| compound | method | remark | electron barrier [eV] |
|---|---|---|---|
| monolayer WSe₂ channel with an a-Nd₀.₆Ho₀.₄O₁.₂₉N₀.₁₄ dielectric | ML-r2SCAN with hybrid band edges | a learned potential made the glass; this method failed a lab check; 4f levels left out | 2.6 |
| InGaAs₂ channel with an a-Ca₀.₇Al₀.₃O₁.₃ dielectric | ML-r2SCAN with hybrid band edges | a learned potential made the glass; this method failed a lab check | 2.7 |